These calculated values have been blurred a little, so none is exact.

For the E$_{c}$(AgGaTe$_{2}$) - E$_{c}$(SnTe) of I-42d AgGaTe2(101) on Fm-3m SnTe(110), approximate r²SCAN+rVV10 with HSE06 band edges yields 0.1 eV.
[approximate r²SCAN+rVV10 with HSE06 band edges] The E$_{c}$(Mg$_{2}$PN$_{3}$) - E$_{c}$(Bi$_{2}$MoO$_{6}$) for Mg$_{2}$PN$_{3}$ (100) deposited on Bi$_{2}$MoO$_{6}$ (120) is 3.63 eV.
In approximate r²SCAN+rVV10 with HSE06 band edges, the E$_{c}$(Si) - E$_{c}$(ZnP$_{2}$) associated with Si (100) deposited on ZnP$_{2}$ (001) is -0.44 eV.
Approximate r²SCAN+rVV10 with HSE06 band edges E$_{c}$(SmSF) - E$_{c}$(CaSnF$_{6}$) for P4/nmm SmSF(001) on R-3 CaSnF6(11-20) (remark: 4f levels left out): about -2.42 eV.
The entry for ThOTe (001) deposited on Si (100) records the approximate r²SCAN+rVV10 with HSE06 band edges E$_{c}$(ThOTe) - E$_{c}$(Si) as about -0.79 eV.
With approximate r²SCAN+rVV10 with HSE06 band edges, the E$_{c}$(GeTe) - E$_{c}$(CuAlS$_{2}$) for R3m GeTe(11-20) on I-42d CuAlS2(110) is about -1.1 eV.
In the approximate r²SCAN+rVV10 with HSE06 band edges description of AlAs (100) deposited on BaTe (100), the E$_{c}$(AlAs) - E$_{c}$(BaTe) is 0.42 eV.
